Machine-learning estimates, not calculations

With surrogate HSE06, we obtain for a single Li atom replacing Al paired with substitutional C on the O site at nearest-neighbour distance in α-Al2O3 a binding energy of the -2 complex of 0.1 eV.
Calculations on the Ni_Al-P_Al complex in wurtzite AlN with surrogate HSE06 yield a Fermi-level-dependent binding energy at the conduction band's bottom of -0.47 eV.
With ML-predicted HSE06, we obtain for a B_Si substitution next to substitutional Be on the Si sublattice in sinoite (Si2N2O) an association energy for B_Si(-1) + Be_Si(-1) → B_Si–Be_Si(-2) of -0.03 eV.
Calculations on the first-neighbour pair formed by the Li-on-Si substitution and the N interstitial in beta-Si3N4 in P63/m with ML-HSE06 yield a binding energy (positive if they attract) (Fermi level at the valence band's top) of 3.62 eV.
Calculations on one Sn atom in place of a host In atom paired with Hf occupying one Ga site at nearest-neighbour distance in In0.5Ga0.5As, with In and Ga in alternate (001) planes (the real alloy is mostly random) with surrogate HSE06 yield a binding energy (positive if they attract) (Hf_Ga(+1) + Sn_In(+1) → Hf_Ga–Sn_In(+2)) of -0.25 eV.
Calculations on a nearest-neighbor pair of a H interstitial and B in place of one Ca atom in fluorite CaF2 with ML-HSE06 yield a pair binding energy (B_Ca(+2) + H_i(+1) → B_Ca–H_i(+3)) of 0.04 eV.
With estimated HSE06, we obtain for the Sn_Hf-Ni_i complex in HfSiO4 in I41/amd a binding energy for all-neutral constituents of 0.59 eV.
With ML-estimated HSE06, we obtain for a complex of La on the Ga site and substitutional Sn on the Ga sublattice in wurtzite GaN in P63mc a binding energy evaluated at the conduction band's bottom of 0 eV.
With ML-predicted HSE06, we obtain for the As_O-H_i complex in bixbyite In2O3 a Fermi-level-dependent binding energy at the host's own trapped hole's level of -1.45 eV.
With estimated HSE06, we obtain for an extra, interstitial carbon atom next to a lithium interstitial in C in Fd-3m a binding energy (positive if they attract) (Fermi level at the valence band's top) of 1.04 eV.
With estimated HSE06, we obtain for Hf on Ga's site next to interstitial In in InGaZnO4 in P2/m (an ordered alloy) a binding energy of the +2 complex of -0.12 eV.
With ML-HSE06, we obtain for a complex of a single Co interstitial and the S-on-Si substitution at nearest-neighbour separation in diamond cubic Si in Fd-3m a pair binding energy at total charge +1 of 0.9 eV.